{"formula": "monoclinic Tl2Co3Br8", "sg": "C2/m, monoclinic", "xc": "ML-HSE06", "predicted lowest direct energy gap with spin–orbit effects [eV]": 3.29}
{"formula": "rhombohedral K2Tl3Cl5", "sg": "R3, rhombohedral", "xc": "ML-HSE06", "predicted lowest direct energy gap with spin–orbit effects [eV]": 3.63}
{"formula": "PbSeO3", "sg": "P21/m", "xc": "ML-HSE06", "predicted lowest direct energy gap with spin–orbit effects [eV]": 3.97}
{"formula": "rhombohedral SnSb2Te4", "sg": "R-3m, rhombohedral", "xc": "ML-r2SCAN+rVV10", "predicted lowest direct energy gap with spin–orbit effects [eV]": 0.13}
{"formula": "trigonal Ca6N3HBr2", "sg": "P-3m1, trigonal", "xc": "ML-HSE06", "predicted lowest direct energy gap with spin–orbit effects [eV]": 3.39}
{"formula": "hexagonal MgPo", "sg": "P63mc, hexagonal", "xc": "ML-GW (G0W0 from r2SCAN)", "predicted lowest direct energy gap with spin–orbit effects [eV]": 1.70}
{"formula": "cubic Tl2GeSe2O", "sg": "Fd-3m, cubic", "xc": "ML-HSE06", "predicted lowest direct energy gap with spin–orbit effects [eV]": 1.41}
{"formula": "triclinic KRb2TeAsSe2", "sg": "P1, triclinic", "xc": "ML-HSE06", "predicted lowest direct energy gap with spin–orbit effects [eV]": 2.35}
{"formula": "Sr2Ca2NF5", "sg": "Immm", "xc": "ML-GW (G0W0 from r2SCAN)", "predicted lowest direct energy gap with spin–orbit effects [eV]": 4.07}
{"formula": "rhombohedral LiNbTeO6", "sg": "R3, rhombohedral", "xc": "ML-r2SCAN", "predicted lowest direct energy gap with spin–orbit effects [eV]": 3.20}
{"formula": "monoclinic SrCaPb(PO4)2", "sg": "P21/m, monoclinic", "xc": "ML-HSE06", "predicted lowest direct energy gap with spin–orbit effects [eV]": 5.42}
{"formula": "orthorhombic HgZnTe2", "sg": "Pbcn, orthorhombic", "xc": "ML-HSE06", "predicted lowest direct energy gap with spin–orbit effects [eV]": 1.35}
{"formula": "PbCPH6Br3", "sg": "Pm", "xc": "ML-HSE06", "predicted lowest direct energy gap with spin–orbit effects [eV]": 1.47}
{"formula": "monoclinic AlPSe4", "sg": "C2/c, monoclinic", "xc": "ML-HSE06", "predicted lowest direct energy gap with spin–orbit effects [eV]": 2.34}
{"formula": "tetragonal In5AsSe6S2", "sg": "P-42m, tetragonal", "xc": "ML-HSE06", "predicted lowest direct energy gap with spin–orbit effects [eV]": 1.25}
{"formula": "rhombohedral K3Sr4BeAs2ICl6", "sg": "R-3m, rhombohedral", "xc": "ML-HSE06", "predicted lowest direct energy gap with spin–orbit effects [eV]": 2.59}